{"formula": "monolayer Bi2Te3 on Td-MoTe2", "xc": "ML-r2SCAN+rVV10 with HSE06 band edges", "remark": "this method failed a lab check", "n-type Schottky barrier [eV]": -0.20}
{"formula": "Cu(111) contact to ML WSe2", "xc": "ML-r2SCAN+rVV10 with HSE06 band edges", "remark": "this method failed a lab check", "n-type Schottky barrier [eV]": 0.65}
{"formula": "VN(100) contact to ML MoTe2", "xc": "ML-r2SCAN+rVV10 with HSE06 band edges", "remark": "this method failed a lab check", "n-type Schottky barrier [eV]": 0.30}
{"formula": "HfN(100) contact to ML α-In2Se3 (tetrahedral In down)", "xc": "ML-r2SCAN+rVV10 with HSE06 band edges", "remark": "this method failed a lab check", "n-type Schottky barrier [eV]": 0.02}
{"formula": "Bi(01-12) contact to ML MoTe2", "xc": "ML-r2SCAN+rVV10 with HSE06 band edges", "remark": "this method failed a lab check", "n-type Schottky barrier [eV]": 0.51}
{"formula": "Ag(110) contact to ML ZrS2", "xc": "ML-r2SCAN+rVV10 with HSE06 band edges", "remark": "this method failed a lab check", "n-type Schottky barrier [eV]": 0.29}
{"formula": "PtTe contact to ML MoTe2", "xc": "ML-r2SCAN+rVV10 with HSE06 band edges", "remark": "this method failed a lab check", "n-type Schottky barrier [eV]": 0.96}
{"formula": "HfN(100) contact to ML WSSe (S side down)", "xc": "ML-r2SCAN+rVV10 with HSE06 band edges", "remark": "this method failed a lab check", "n-type Schottky barrier [eV]": 0.37}
{"formula": "CoSi2(110) contact to ML arsenene", "xc": "ML-r2SCAN+rVV10 with HSE06 band edges", "remark": "this method failed a lab check", "n-type Schottky barrier [eV]": 0.74}
{"formula": "Bi(01-12) contact to ML InSe", "xc": "ML-r2SCAN+rVV10 with HSE06 band edges", "remark": "this method failed a lab check", "n-type Schottky barrier [eV]": 0.22}
{"formula": "Rh(100) contact to ML MoSi2N4", "xc": "ML-r2SCAN+rVV10 with HSE06 band edges", "remark": "this method failed a lab check", "n-type Schottky barrier [eV]": 0.40}
{"formula": "monolayer PdS2 on Ta(110)", "xc": "ML-r2SCAN+rVV10 with HSE06 band edges", "remark": "this method failed a lab check", "n-type Schottky barrier [eV]": 1.31}
{"formula": "Cr(110) contact to ML TiS3", "xc": "ML-r2SCAN+rVV10 with HSE06 band edges", "remark": "this method failed a lab check", "n-type Schottky barrier [eV]": -0.05}
{"formula": "Cu(100) contact to ML WSSe (Se side down)", "xc": "ML-r2SCAN+rVV10 with HSE06 band edges", "remark": "this method failed a lab check", "n-type Schottky barrier [eV]": 0.86}
{"formula": "monolayer MoSSe (S side down) on PdTe2", "xc": "ML-r2SCAN+rVV10 with HSE06 band edges", "remark": "this method failed a lab check", "n-type Schottky barrier [eV]": 0.49}
{"formula": "monolayer MoSe2 on Cu(111)", "xc": "ML-r2SCAN+rVV10 with HSE06 band edges", "remark": "this method failed a lab check", "n-type Schottky barrier [eV]": 0.60}
{"formula": "Au(100) contact to ML SnS2", "xc": "ML-r2SCAN+rVV10 with HSE06 band edges", "remark": "this method failed a lab check", "n-type Schottky barrier [eV]": 0.18}
{"formula": "monolayer SnSe2 on Ti(10-11)", "xc": "ML-r2SCAN+rVV10 with HSE06 band edges", "remark": "this method failed a lab check", "n-type Schottky barrier [eV]": 0.39}
{"formula": "Zn(0001) contact to ML α-In2Se3 (tetrahedral In down)", "xc": "ML-r2SCAN+rVV10 with HSE06 band edges", "remark": "this method failed a lab check", "n-type Schottky barrier [eV]": 0.24}
{"formula": "Cd(10-10) contact to ML HfSe2", "xc": "ML-r2SCAN+rVV10 with HSE06 band edges", "remark": "this method failed a lab check", "n-type Schottky barrier [eV]": 0.20}
{"formula": "Ag(100) contact to ML GaS", "xc": "ML-r2SCAN+rVV10 with HSE06 band edges", "remark": "this method failed a lab check", "n-type Schottky barrier [eV]": 0.45}
{"formula": "monolayer MoSSe (Se side down) on IrO2(110)", "xc": "ML-r2SCAN+rVV10 with HSE06 band edges", "remark": "this method failed a lab check", "n-type Schottky barrier [eV]": 1.71}
{"formula": "Ti2CCl2 contact to ML Sb2Te3", "xc": "ML-r2SCAN+rVV10 with HSE06 band edges", "remark": "this method failed a lab check", "n-type Schottky barrier [eV]": 0.23}
{"formula": "ZrSiSe contact to ML BiOI", "xc": "ML-r2SCAN+rVV10 with HSE06 band edges", "remark": "this method failed a lab check", "n-type Schottky barrier [eV]": 0.11}
{"formula": "monolayer WSi2N4 on TaC(100)", "xc": "ML-r2SCAN+rVV10 with HSE06 band edges", "remark": "this method failed a lab check", "n-type Schottky barrier [eV]": 0.39}
{"formula": "TiTe2 contact to ML MoSSe (S side down)", "xc": "ML-r2SCAN+rVV10 with HSE06 band edges", "remark": "this method failed a lab check", "n-type Schottky barrier [eV]": 0.63}
{"formula": "TiN(100) contact to ML α-In2Se3 (octahedral In down)", "xc": "ML-r2SCAN+rVV10 with HSE06 band edges", "remark": "this method failed a lab check", "n-type Schottky barrier [eV]": -0.55}
{"formula": "Ta(111) contact to ML SnSe2", "xc": "ML-r2SCAN+rVV10 with HSE06 band edges", "remark": "this method failed a lab check", "n-type Schottky barrier [eV]": 0.37}
{"formula": "monolayer TiS3 on Pt(110)", "xc": "ML-r2SCAN+rVV10 with HSE06 band edges", "remark": "this method failed a lab check", "n-type Schottky barrier [eV]": 0.23}
{"formula": "As(01-12) contact to ML SnO", "xc": "ML-r2SCAN+rVV10 with HSE06 band edges", "remark": "this method failed a lab check", "n-type Schottky barrier [eV]": 2.11}
{"formula": "monolayer BiOCl on TaC(100)", "xc": "ML-r2SCAN+rVV10 with HSE06 band edges", "remark": "this method failed a lab check", "n-type Schottky barrier [eV]": -0.49}
{"formula": "Ni(100) contact to ML α-In2Se3 (tetrahedral In down)", "xc": "ML-r2SCAN+rVV10 with HSE06 band edges", "remark": "this method failed a lab check", "n-type Schottky barrier [eV]": 0.23}